# Surrogate-model predictions for materials that may not exist (not first-principles results)

Ag3Ba2Br2F7 [P212121, no. 19]; ML-r²SCAN shifted to the HSE06 gap; refractive index at 589 nm (along c): 1.6